Machine-learning estimates

When CaScPd₂P₂ (No. 164) is calculated with ML-DFT-r2SCAN, the reflectance at 650 nm is 40 %.
We ran ML-DFT-r2SCAN on Ba3C3Te (Pmn21) and found that its longitudinal piezoelectric g constant maximised over direction is 112 mV m/N.